| crystal | space group | case | functional | remark | result |
|---|---|---|---|---|---|
| RbGaS2 | C2/c | Zn on Ga's site | an ML model of the study of a defect (r²SCAN+rVV10, against HSE06's band edges, with one trapped carrier's self-interaction removed) | further charges may be stable | ΔEf of the defect at midgap under optimal growth conditions for its formation 0.04 eV |
| SrBi2Ga2O7 | C2 | at 300 K | ML-r2SCAN | - | κL (isotopically pure) 1.50 W/mK |
| hafnium (Hf) | P6₃/mmc | isolated Mo solute atom | ML-r2SCAN | - | ΔH_sol (elemental solute reference) 1.16 eV |
| amorphous Si₂₈.₉Mg₈.₂O₅₆.₆N₆.₃ | - | - | ML-r2SCAN | a learned potential made the glass | predicted bandgap energy with band tails included 3.89 eV |
| chalcopyrite AgAlTe₂(101) on a cubic C(111) substrate | - | - | ML-r²SCAN+rVV10 with HSE06 band edges | - | valence band lineup (film measured from the substrate) 0.91 eV |
| lutetium niobate (LuNbO₄) | C2/c | point defect Hᵢ | an ML model of the study of a defect (r²SCAN, against HSE06's band edges) | further charges may be stable | ΔEf of the defect at midgap under optimal growth conditions for its formation 0.77 eV |
| bilayer AgBiTi₂Se₆ | - | - | ML-r²SCAN+rVV10 | this method failed a lab check | interlayer separation energy 0.327 J/m² |
| CdS–Zn₀.₅₆₂₅Mg₀.₄₃₇₅S₀.₄₃₇₅Te₀.₅₆₂₅ heterointerface on ZnTe(110) | - | - | ML-HSE06+SOC | this method failed a lab check | conduction band lineup (second layer measured from the first layer) 0.95 eV |
| amorphous Zn₀.₆La₀.₄O₁.₂ in contact with GaN | - | - | ML-r²SCAN with hybrid band edges | a learned potential made the glass; this method failed a lab check | CBO (insulator relative to the semiconductor) 0.48 eV |
| β-Al₁.₅Ga₀.₅O₃–β-Al₀.₂₅In₀.₂₅Ga₁.₅O₃ heterointerface on β-Al₁.₅In₀.₅O₃(010) | - | - | an ML model of a dielectric-dependent hybrid+SOC | this method failed a lab check | valence band lineup (first layer measured from the second layer) -0.16 eV |
| CuCoAs₂O₇ | P4̄3n | - | ML-r²SCAN+U and HSE06 | - | static k value 9.6 |
| BaSr₆Mg₆Zn₂Ni₃ | R3 | - | ML-r2SCAN | - | G-modulus 13.0 GPa |